Surrogate-model predictions.

ML-r²SCAN predicts that a film of crystalline W₃TaC₄ on a-ZrO₂ (remark: a learned potential made the glass; this method failed a lab check) has an EWF of 4.04 eV.
ML-r2SCAN, quasi-harmonic to first order gives orthorhombic Th₄Ni₃Si (space group Pmm2) an αV/3 at 300 K (r2SCAN) of 9.5 ppm/°C.
an ML model of a dielectric-dependent hybrid with spin–orbit coupling predicts that CaHfO3/CaTi0.75Ge0.25O3 on SrTiO3(001) (remark: this method failed a lab check) has a barrier height for electrons going from CaHfO₃ to CaTi₀.₇₅Ge₀.₂₅O₃ of -2.38 eV.
ML-r²SCAN predicts that oxygen in iridium at 750 K has a ΔG_seg (bulk → GB) of -1.36 eV.
ML-r²SCAN predicts that a stack with a mixed oxide of radium (75%) and strontium (25%) between amorphous SiO₂ and amorphous HfO₂ (remark: a learned potential made the glass; this method failed a lab check; the HfO2 is largely crystalline) has a Vth shift of -1.187 V.
ML-r2SCAN+rVV10 gives Cs2HfI4Cl2 (space group I4/mmm) an effective mass of holes of 1.01 m0.
ML-r2SCAN+rVV10 predicts that the (111̄) surface plane of triclinic MgIn₃Bi (space group P1̄) has a γ_surf of 0.50 J/m².
ML-r²SCAN predicts that Ag4ScSn3Te8 (space group R-3m) has a ΔHf of -0.36 eV/atom.
ML-GGA-PBEsol predicts that the (001) surface plane of orthorhombic MgLu₂Te₄ (space group Pnma) has a γ_surf of 0.44 J/m².
ML-HSE gives Nb2Si2PtO11 (space group P-1) a predicted electronic band gap of 2.93 eV.
ML-r2SCAN+rVV10 gives the (010) surface of TlSbO2 (space group C2/c) a VBM depth below vacuum of 4.79 eV.
ML-r2SCAN+rVV10 predicts that indium arsenide (110) [F4̄3m] on a zinc germanium nitride (100) [Pna2₁] substrate (remark: this method failed a lab check) has an interface separation energy of 1.17 J/m².
ML-r²SCAN gives monoclinic LiBa₂Be₂Ga₅N₈ (space group P2/m) a predicted electronic band gap of 2.08 eV.
ML-r²SCAN gives a film of osmium monosilicide on a-Al₂O₃ (remark: a learned potential made the glass) a work of adhesion Wad for rigid separation of 1.41 J/m².
ML-r2SCAN with HSE06 band edges gives the point defect N(O) in monoclinic barium metaphosphate (BaP₂O₆) (space group Cc) (remark: further charges may be stable) a charge-state transition level (0/−) referenced to the VBM of 2.48 eV.
ML-r2SCAN+rVV10 with HSE06 band edges predicts that P63/mmc Zr2N2S(0001) on P63/mmc MoTe2(0001) has a barrier height for holes going from Zr₂N₂S to MoTe₂ of -0.40 eV.